Estimates, from a fitted model

For each compound: ML-estimated band gap [eV]; ML-estimated compression modulus [gigapascals]; ML-estimated linear thermal expansion coefficient [10⁻⁶/K]; ML-estimated volume per atom [Å³]
As5 Cl1 O7: 3.88 20.0 29.5 16.82
Ti₀.₉S₀.₁CoSb: 0.73 136 9.5 16.92
Ba₀.₈₃Sr₀.₁₇Br₂: 6.25 26.0 32.0 34.3
nickel(II) stannate: 2.75 185 9.2 10.93
Cs2 Ge1 Hg1 Te4: 1.11 15.0 31.9 39.1
Cs₂SnI₅.₂₆Cl₀.₇₄: 1.33 10.4 40.6 43.0
neodymium dioxide: 4.39 156 11.9 13.93
Ca3In(YO3)3: 5.11 124 9.4 14.24